Machine-learning estimates, not calculations

formula; method; remark; result
monoclinic Pd7Se2 (001)/TiO2 (101) [I41/amd]; estimated r2SCAN+rVV10; this method failed a lab check: work of separation; work of separation (WoS) 0.69 J m-2
Fd-3m ZrMo2(110) on P4/nmm BiOF(001); estimated r2SCAN+rVV10; this method failed a lab check: work of separation; work of separation (WoS) 1.59 J m-2
tetragonal NbTe4 (100)/tetragonal BaS3 (001); estimated r2SCAN+rVV10; this method failed a lab check: work of separation; work of separation (WoS) 0.32 J m-2
tetragonal TaTe4 (100)/monoclinic TaSe3 (10-2); estimated r2SCAN+rVV10; -; work of separation (WoS) 0.28 J m-2
tetragonal Na2HgO2 (001)/hexagonal CdBr2 (0001); estimated r2SCAN+rVV10; -; work of separation (WoS) 0.22 J m-2
tetragonal Mo5Si3 (100)/cubic Mo3Ge (100); estimated r2SCAN+rVV10; -; work of separation (WoS) 4.71 J m-2
tetragonal CoSn2 (101)/hexagonal MoS2 (0001); estimated r2SCAN+rVV10; this method failed a lab check: work of separation; work of separation (WoS) 0.35 J m-2
orthorhombic SrRuO3 (100)/cubic Fe (110); estimated r2SCAN+rVV10; -; work of separation (WoS) 2.57 J m-2
Pa-3 PdAs2(100) on Fdd2 Sr3P4(100); estimated r2SCAN+rVV10; this method failed a lab check: work of separation; work of separation (WoS) 1.33 J m-2
cubic K2S (110)/orthorhombic GdAlO3 (001); estimated r2SCAN+rVV10; -; work of separation (WoS) 0.78 J m-2
film of CoAl (110) on B-terminated NbB2 (0001); estimated r2SCAN+rVV10; this method has passed no lab check, and failed one on pairs that react; interfacial cleavage energy 4.02 J m-2
cubic Ag (110)/cubic ScPdSb (110); estimated r2SCAN+rVV10; this method failed a lab check: work of separation; work of separation (WoS) 1.75 J m-2
tetragonal Ir3Si (101)/cubic ScB12 (111); estimated r2SCAN+rVV10; -; work of separation (WoS) 5.44 J m-2
P6/mmm VB2(10-12) on R-3m CdCN2(11-20); estimated r2SCAN+rVV10; this method failed a lab check: work of separation; work of separation (WoS) 1.66 J m-2
orthorhombic RuP2 (101)/tetragonal NdOCl (001); estimated r2SCAN+rVV10; -; work of separation (WoS) 0.63 J m-2
orthorhombic Ni2Si (001)/cubic CsCl (110); estimated r2SCAN+rVV10; this method failed a lab check: work of separation; work of separation (WoS) 0.61 J m-2
F-43m GaP(110) on P-3m1 BaMg2As2(0001); estimated r2SCAN+rVV10; -; work of separation (WoS) 0.83 J m-2
cubic HfRu (100)/rhombohedral Mo3Te4 (10-11); estimated r2SCAN+rVV10; -; work of separation (WoS) 2.61 J m-2
cubic Ti3InN (110)/cubic Ca2Ta2O7 (110); estimated r2SCAN+rVV10; this method failed a lab check: work of separation; work of separation (WoS) 1.64 J m-2
cubic NbO (100)/cubic LiI (100); estimated r2SCAN+rVV10; this method failed a lab check: work of separation; work of separation (WoS) 0.78 J m-2
Pm-3m MgPd(100) on Pm-3m Ni3Si(100); estimated r2SCAN+rVV10; -; work of separation (WoS) 3.43 J m-2
rhombohedral Ti2O3 (01-12)/hexagonal NiSb (10-10); estimated r2SCAN+rVV10; -; work of separation (WoS) 1.37 J m-2
orthorhombic LaLuO3 (100)/cubic Rb2Se (110); estimated r2SCAN+rVV10; -; work of separation (WoS) 0.95 J m-2
orthorhombic Ga (111)/hexagonal WN (10-12); estimated r2SCAN+rVV10; -; work of separation (WoS) 3.32 J m-2
cubic YB6 (111)/cubic HoRh (111); estimated r2SCAN+rVV10; -; work of separation (WoS) 2.99 J m-2
orthorhombic Nb2C (011)/orthorhombic CaSnO3 (010); estimated r2SCAN+rVV10; this method failed a lab check: work of separation; work of separation (WoS) 3.06 J m-2
R-3m Pt2Te3(0001) on Pmmn RuB2(110); estimated r2SCAN+rVV10; -; work of separation (WoS) 1.12 J m-2
tetragonal BiOI (001)/hexagonal InGaO3 (0001); estimated r2SCAN+rVV10; -; work of separation (WoS) 0.2 J m-2
tetragonal MoO2 (101)/cubic ZrIr3 (111); estimated r2SCAN+rVV10; -; work of separation (WoS) 3.16 J m-2
trigonal ZrTe2 (0001)/cubic PdAs2 (110); estimated r2SCAN+rVV10; -; work of separation (WoS) 0.43 J m-2
cubic Co2FeAl (110)/orthorhombic Ag2GeO3 (001); estimated r2SCAN+rVV10; this method failed a lab check: work of separation; work of separation (WoS) 2.5 J m-2
hexagonal Zr (10-11)/cubic Na (100); estimated r2SCAN+rVV10; -; work of separation (WoS) 1.11 J m-2